Estimates, from a fitted model

Columns: ML-estimated index of refraction; ML-estimated bulk modulus K [GPa]
KEuBr3, 1.67 18.8
Na3La9Sc8O27, 2.07 142
Ir0.42Cu0.58O2, 3.80 139
NaP0.97As0.03O3, 1.49 38.9
La4N2Te2Se, 2.90 55
ReH4AsO4, 1.76 18.6
K2Co2S3O12, 1.59 41.0
Be2PbO4, 2.10 164